Estimates for ideal, clean interfaces

ML-r2SCAN+rVV10 run on R-3m PdCoO2(0001) on F-43m SiGe(110) (remark: this method failed a lab check: work of separation) finished: work of separation W_sep = 4.36 J/m2